Machine-learning estimates, not calculations

Crystal; Space group; Case; Theory; Remark; Transition level for 0/-2 relative to the VBM [eV]
monoclinic HfO2; P21/c; lutetium atom occupying a hafnium site beside arsenic at an oxygen site; ML-estimated HSE06; shallow levels aren't counted; 2.75